Neural-network predictions (not simulated directly).

Q: What does ML-r2SCAN+rVV10 with HSE06 band edges give for a trigonal MgO2H2(0001)/tetragonal CuInS2(110) heterostructure?
A: The valence band offset of MgO2H2 with respect to CuInS2 is -0.6 eV.

Q: What does ML-r²SCAN give for Zr2Pt3N3 (space group Pnma)?
A: The predicted band gap is 0.0 eV.